Properties predicted by machine learning for materials that may not exist (not first-principles results):

formula; symmetry; system; functional; remark; result
VYSr2O6; P21, No. 4; -; ML-DFT-r2SCAN; -; static relative permittivity 45.4
Tc-doped Cu at 700 K; -; -; ML-DFT-r2SCAN; -; ΔG_seg (bulk → GB) -0.30 eV
RhRe2ZnY; R-3m, No. 166; -; ML-DFT-PBEsol; -; ΔHf -0.21 eV atom⁻¹
Sn in Mo at 550 K; -; -; ML-DFT-r2SCAN; -; ΔG_seg (bulk → GB) -0.93 eV
Al0.125Ga0.875As0.4375P0.5625/GaAs1−xPx (x = 0.875) heterostructure, coherently strained to (001)-oriented In0.5625Al0.4375P; -; -; ML-HSE06 + spin-orbit coupling; this method failed a lab check; valence band offset ΔEv (positive if lower in GaAs0.125P0.875) 0.00 eV
SrSnO3/YScO3 heterostructure, coherently strained to (001)-oriented Ba0.5Sr0.5Sn0.25Ge0.75O3; -; -; an ML model of a dielectric-dependent hybrid + spin-orbit coupling; this method failed a lab check; conduction band offset ΔEc (positive if lower in SrSnO3) 2.83 eV
In0.4375Al0.5625As0.375Sb0.625/Sn heterostructure, coherently strained to (001)-oriented GaAs; -; -; ML-HSE06 + spin-orbit coupling; this method failed a lab check; valence band offset ΔEv (positive if lower in Sn) 0.00 eV
Ni13Lu2CaAs8; P1, No. 1; -; ML-DFT-r2SCAN; -; estimated band gap 0.00 eV
GeTe7Se8O32; P1; -; ML-DFT-r2SCAN; -; bulk modulus 29.9 GPa
β-Al0.25In0.25Ga1.5O3/β-(AlxGa1−x)2O3 (x = 0.375) heterostructure, coherently strained to (010)-oriented β-Al0.25Ga1.75O3; -; -; an ML model of a dielectric-dependent hybrid + spin-orbit coupling; this method failed a lab check; conduction band offset ΔEc (positive if lower in β-Al0.25In0.25Ga1.5O3) 0.81 eV
Rh3BaAs2; C2/m, No. 12; neutral barium monovacancy, barium-rich environment; ML-DFT-r2SCAN; -; energy of formation 3.40 eV
AgLa2Sr; P4mm, No. 99; -; ML-DFT-r2SCAN; -; estimated band gap 0.00 eV
CoSn14Mo49P3; Im-3; -; ML-DFT-PBEsol; -; modulus of rigidity 103 GPa
Al24CoAs7S48; P1; -; ML-r2SCAN+rVV10; -; ΔHf -0.93 eV atom⁻¹
Bi(0001) bonded to Si2N2O(010); -; -; ML-r2SCAN+rVV10 with HSE06 band edges; -; n-type Schottky barrier height 4.05 eV
MoNiF6; R-3, No. 148; -; ML-r2SCAN+U; -; ΔHf -2.55 eV atom⁻¹